# Values estimated by a neural network for possibly hypothetical materials

Crystal; Symmetry; System; Method; Remark; Result
Ga₀.₁₂₅In₀.₈₇₅As–In₀.₄₃₇₅Al₀.₃₇₅Ga₀.₁₈₇₅As heterointerface on In₀.₆₂₅Al₀.₃₇₅As(001); -; -; ML-HSE06 with spin–orbit coupling; this method failed a lab check; CBM of In₀.₄₃₇₅Al₀.₃₇₅Ga₀.₁₈₇₅As relative to In₀.₈₇₅Ga₀.₁₂₅As 0.52 eV
Ga₀.₁₈₇₅Al₀.₈₁₂₅As–Zn₀.₇₅Mg₀.₂₅Se₀.₉₃₇₅Te₀.₀₆₂₅ heterointerface on GaAs(001); -; -; ML-HSE06 with spin–orbit coupling; this method failed a lab check; CBM of Zn₀.₇₅Mg₀.₂₅Se₀.₉₃₇₅Te₀.₀₆₂₅ relative to Al₀.₈₁₂₅Ga₀.₁₈₇₅As -0.21 eV
LiGe₂P₃; Cmc2₁, #36; phosphorus vacancy (VP), in the growth regime where the defect forms most readily; ML-r2SCAN with HSE06 band edges; further charges may be stable; defect formation enthalpy with the Fermi energy at midgap 1.53 eV
Sr2Pd2Cu; C2/c; Pd and Sr on each other's sites, charge: 0; ML-DFT (r2SCAN); -; site-exchange energy for two neighboring atoms 2.88 eV
Bi₃Li₄Na₂Sb₃Te₁₂; R3m, #160; -; ML-r2SCAN+rVV10; -; ΔH_f -0.57 eV/atom
CrTlTi₃LiTe₁₀; I4̄2d, #122; -; ML-r2SCAN+rVV10; -; shear modulus G 11.0 GPa
copper(II) orthoarsenate; P1̄, #2; -; ML-r2SCAN and HSE06; -; ε(0) 8.0
FeBa₅Si₆O₁₈; P1̄, #2; -; ML-hybrid DFT (HSE06); -; high-frequency dielectric constant ε_∞ 2.77
Ge₂As₂Te₅(0001) [P3̄m1] grown on Zn(110) [Fd3̄m]; -; -; ML-r2SCAN+rVV10; this method failed a lab check; work of separation W_sep 0.52 J/m^2
paralstonite barium calcium carbonate; -; chlorine incorporated on the oxygen sublattice (ClO), in the growth regime where the defect forms most readily; ML-r2SCAN with HSE06 band edges; further charges may be stable; defect formation enthalpy with the Fermi energy at midgap 3.17 eV
Hf₄YPr₃O₁₄; Pbca, #61; -; ML-DFT (r2SCAN); -; effective mass of electrons 1.44 mₑ
Bi₄CuY₅ (001) surface; I4/m, #87; -; an ML model of the study of adsorption in HSE06+D4 (starting from r2SCAN's structures); -; energy of adsorption of CO from the D4-corrected HSE06 hybrid functional -1.53 eV
Hg₃AsPO₆; Amm2, #38; -; ML-DFT (r2SCAN); -; electronic part of the relative permittivity at the r²SCAN level 4.31
In₂FeHo (100) surface; Cmcm, #63; -; ML-DFT (r2SCAN); -; vacuum work function 4.10 eV
Ba2CuNbO6; Fm-3m; -; ML-r2SCAN+U; -; shear modulus G 89 GPa
Pd₂NiY₃; F4̄3m, #216; -; ML-r2SCAN+rVV10; -; bulk modulus B_0 95 GPa